# Properties predicted by machine learning for real and hypothetical materials

## Al1 Bi1 Ni2 Ti2 in I-42d, O atom occupying a Bi lattice site
ML-DFT-HSE06 results
remark: further charges may be stable
charge-state transition level (+1/0) referenced to the VBM: 0.27 eV

## Aurivillius-phase calcium bismuth tantalate in Cmc21, Mn atom occupying a Ca lattice site
ML-DFT-HSE06 results
remark: further charges may be stable
charge-state transition level (+1/0) referenced to the VBM: 1.85 eV

## Be1 P4 Si2 Zn1 in I-4, Al atom occupying a Be lattice site
ML-r2SCAN with HSE06 band edges results
remark: further charges may be stable
charge-state transition level (+1/0) referenced to the VBM: 1.93 eV

## LaAlO3 (lanthanum aluminium oxide) in R-3c, Mg atom occupying an Al lattice site
ML-PBE0 results
remark: further charges may be stable
charge-state transition level (+1/0) referenced to the VBM: 0.40 eV